Estimated by a model fitted to DFT

Al2O3 (R-3c), C migration by the interstitial mechanism, corundum, charge +2 by estimated r2SCAN -> migration barrier 2.44 eV
Y2O3 (Ia-3), Si migration by the interstitial mechanism, bixbyite, charge +2 by ML-estimated r2SCAN -> migration barrier 1.71 eV
cuprite dicopper oxide (Pn-3m), migration of the B interstitial, charge state +3 by ML-predicted HSE06 -> migration barrier 0.96 eV
rhombohedral yttrium oxyfluoride (R-3m), Y-vacancy-assisted migration of Y-site As, charge state -1 by estimated r2SCAN -> migration barrier 3.13 eV
ZrO2 (P42/nmc), Cr migration by the interstitial mechanism, tetragonal, charge +3 by ML-predicted HSE06 -> migration barrier 2.01 eV
bulk 2H-tungsten disulphide (P6₃/mmc), migration of the Sb interstitial, charge state +3 by surrogate r2SCAN -> migration barrier 1.56 eV
Si3N4 (P63/m), Te migration by the vacancy mechanism, β-phase, on N's site, paired with a vacancy of N, charge +2 by ML-predicted r2SCAN -> migration barrier 4.84 eV
diamond-cubic carbon (Fd-3m), migration of the Pd interstitial, charge state +2 by ML-estimated HSE06 -> migration barrier 3.56 eV
GaSb (F-43m), Mo migration by the interstitial mechanism, zinc-blende, charge +1 by ML-r2SCAN -> migration barrier 1.05 eV
GaN (P63mc), W migration by the interstitial mechanism, wurtzite, charge +1 by ML-estimated HSE06 -> migration barrier 1.25 eV
diamond-cubic silicon (Fd-3m), Si-vacancy-assisted migration of Si-site Pt, charge state -2 by ML-estimated r2SCAN -> migration barrier 1.58 eV
SiC (P63mc), S migration by the interstitial mechanism, 4H, charge -2 by estimated r2SCAN -> migration barrier 1.57 eV
bulk 2H-molybdenum(IV) sulfide (P6₃/mmc), migration of the Ca interstitial, charge state +2 by surrogate HSE06 -> migration barrier 1.28 eV
MgO (Fm-3m), Cl migration by the vacancy mechanism, rock-salt, on O's site, paired with a vacancy of O, charge +1 by estimated r2SCAN -> migration barrier 4.77 eV
monoclinic hafnium dioxide (P2₁/c), migration of the vanadium interstitial, charge state +5 by ML-r2SCAN -> migration barrier 2.13 eV
bixbyite indium sesquioxide (Ia-3), O-vacancy-assisted migration of O-site C, charge state 0 by ML-estimated r2SCAN -> migration barrier 1.99 eV
hcp cobalt (P6₃/mmc), Co-vacancy-assisted migration of Co-site Lu by ML-predicted r2SCAN -> migration barrier 1.3 eV
rhombohedral lithium tantalate (R3c), migration of the In interstitial, charge state +1 by ML-predicted HSE06 -> migration barrier 1.21 eV
SrTiO3 (I4/mcm), F migration by the vacancy mechanism, tetragonal, on O's site, paired with a vacancy of O, charge +3 by ML-HSE06 -> migration barrier 0.61 eV
fluorite-type calcium fluoride (Fm-3m), F-vacancy-assisted migration of F-site Ga, charge state +5 by ML-estimated HSE06 -> migration barrier 2.16 eV
fcc copper (Fm-3m), Cu-vacancy-assisted migration of Cu-site Fe by ML-r2SCAN -> migration barrier 0.75 eV
zinc-blende boron nitride (F-43m), migration of the Cd interstitial, charge state +1 by ML-predicted HSE06 -> migration barrier 1.04 eV
C54 titanium disilicide (Fddd), migration of the F interstitial by ML-estimated r2SCAN -> migration barrier 0.99 eV
SiO2 (P3221), C migration by the interstitial mechanism, α-quartz, charge +4 by surrogate HSE06 -> migration barrier 1.55 eV